ML-r²SCAN+rVV10 gives non-crystalline Ge-doped In₂O₃ (22 cation % Ge) (remark: a learned potential made the glass) a modulus of elasticity in tension of 101 GPa. ML-DFT (r2SCAN) gives Ti₂NbTe₃Se₄ (Pmma) a Drude plasma frequency of 2.7 eV.